Machine-learning estimates, not calculations

Ag (111) deposited on Si-terminated W5Si3 (110) (W5Si3 structure) was studied in estimated r2SCAN+rVV10 (remark: this method has passed no lab check, and failed one on pairs that react), where its work of interfacial separation per unit area equals 2.07 J/m^2.
Within estimated r2SCAN+rVV10, Pm-3m RuAl(110) on Pm-3m NbRh3(100) is found to have an interface separation energy of 4.95 J/m^2.
hexagonal LaCu2 (10-11) on top of orthorhombic Ca2SiO4 (100) was studied in estimated r2SCAN+rVV10 (remark: this method failed a lab check: work of separation), where its interface separation energy equals 1.13 J/m^2.
cubic LaMg (110) on top of rhombohedral KErTe2 (10-14) was studied in estimated r2SCAN+rVV10 (remark: this method failed a lab check: work of separation), where its interface separation energy equals 1.01 J/m^2.
P-6m2 WN(0001) on F-43m InP(111)A was studied in estimated r2SCAN+rVV10 (remark: this method failed a lab check: work of separation), where its interface separation energy equals 3.8 J/m^2.
tetragonal ZrH2 (101) on top of D019 Ti3Al (20-21) was studied in estimated r2SCAN+rVV10, where its interface separation energy equals 2.91 J/m^2.
Zn (0001) deposited on MoB2 (10−14) (rhombohedral MoB2 structure) was studied in estimated r2SCAN+rVV10 (remark: this method has passed no lab check, and failed one on pairs that react), where its work of interfacial separation per unit area equals 2.05 J/m^2.
Within estimated r2SCAN+rVV10, Ir (111) deposited on CaMoO4 (112) (scheelite structure) (remark: this method failed a lab check: a work of adhesion's change between two substrates) is found to have a work of interfacial separation per unit area of 0.88 J/m^2.
Within estimated r2SCAN+rVV10, AlB2-type YbSi2 (10-11) on top of tetragonal Mn2Au (001) is found to have an interface separation energy of 2.5 J/m^2.
tetragonal TiAl (110) on top of orthorhombic BaCl2 (001) was studied in estimated r2SCAN+rVV10 (remark: this method failed a lab check: work of separation), where its interface separation energy equals 0.57 J/m^2.
high-temperature BaGeO3 (001) on top of trigonal SrMg2As2 (10-11) was studied in estimated r2SCAN+rVV10, where its interface separation energy equals 0.68 J/m^2.
Pm-3n Mo3Ge(100) on Im-3m Cr(110) was studied in estimated r2SCAN+rVV10, where its interface separation energy equals 4.16 J/m^2.